Within ML-r²SCAN+rVV10, amorphous Zn60Ge26W11Al3 oxide (remark: a learned potential made the glass) is found to have a density of 5.4 g/cm^3.
Within ML-r²SCAN+rVV10, melt-quenched amorphous (In2O3)0.515(SiO2)0.485 (remark: a learned potential made the glass) is found to have a density of 5.5 g/cm^3.
Within ML-r²SCAN+rVV10, amorphous Si49Sb18Se33 (remark: a learned potential made the glass) is found to have a density of 3.8 g/cm^3.
Within ML-r²SCAN+rVV10, melt-quenched amorphous Si0.51Al0.25Y0.24O0.7N0.7 (remark: a learned potential made the glass) is found to have a density of 3.6 g/cm^3.
Within ML-r²SCAN+rVV10, melt-quenched amorphous Al0.83Si0.17O0.63N0.63 (remark: a learned potential made the glass) is found to have a density of 3.1 g/cm^3.
amorphous Fe61P32B7 was studied in ML-DFT (r2SCAN) (remark: a learned potential made the glass), where its density equals 6.5 g/cm^3.
Within ML-r²SCAN+rVV10, amorphous Hf62Si38 oxynitride with 10% N (remark: a learned potential made the glass) is found to have a density of 6.8 g/cm^3.
amorphous In64As18W11Sc7 oxide was studied in ML-r²SCAN+rVV10 (remark: a learned potential made the glass), where its density equals 6.3 g/cm^3.